Formula, Method, Remark, Hole barrier from the first layer into the second [eV]
Al0.4375Ga0.5625Sb/AlSb on InAs0.75P0.25(001), ML-HSE06 + SOC, this method failed a lab check, 0.26
"interface of AlxGa1−xSb (x = 0.375) with In0.1875Al0.3125Ga0.5As0.375Sb0.625, (001) orientation, at the in-plane lattice constant of InP0.8125Sb0.1875", ML-HSE06 + SOC, this method failed a lab check, 0.23
"interface of InxAl1−xN (x = 0.0625) with InxAl1−xN (x = 0.375), (0001) orientation, at the in-plane lattice constant of GaN", ML-HSE06 + SOC, this method failed a lab check, -0.60
"interface of In0.5625Al0.125Ga0.3125P with InxAl1−xP (x = 0.75), (110) orientation, at the in-plane lattice constant of In0.0625Al0.9375P", ML-HSE06 + SOC, this method failed a lab check, -0.03
"interface of HgxCd1−xSe (x = 0.5) with In0.1875Ga0.8125As0.25Sb0.75, (001) orientation, at the in-plane lattice constant of GaSb", ML-HSE06 + SOC, this method failed a lab check, -0.89
"interface of GaSb with AlP, (001) orientation, at the in-plane lattice constant of Zn0.5Cd0.5Se", ML-HSE06 + SOC, this method failed a lab check, 1.54
"interface of In0.125Al0.125Ga0.75As0.4375Sb0.5625 with ZnSe1−xTex (x = 0.25), (001) orientation, at the in-plane lattice constant of InP", ML-HSE06 + SOC, this method failed a lab check, 0.96
"interface of InxAl1−xAs (x = 0.5) with Al0.4375Ga0.5625As0.75Sb0.25, (110) orientation, at the in-plane lattice constant of InAs", ML-HSE06 + SOC, this method failed a lab check, -0.35
"interface of InP with InxGa1−xP (x = 0.5), (001) orientation, at the in-plane lattice constant of In0.625Al0.375As", ML-HSE06 + SOC, this method failed a lab check, -0.20
"interface of GaAs1−xSbx (x = 0.125) with GaAs1−xPx (x = 0.1875), (001) orientation, at the in-plane lattice constant of GaAs", ML-HSE06 + SOC, this method failed a lab check, 0.27
"interface of HgxMg1−xTe (x = 0.1875) with HgxCd1−xTe (x = 0.5), (001) orientation, at the in-plane lattice constant of InP", ML-HSE06 + SOC, this method failed a lab check, -0.73
"interface of In0.1875Ga0.8125As0.5625P0.4375 with Zn0.9375Mg0.0625S0.3125Se0.6875, (001) orientation, at the in-plane lattice constant of GaAs", ML-HSE06 + SOC, this method failed a lab check, 0.90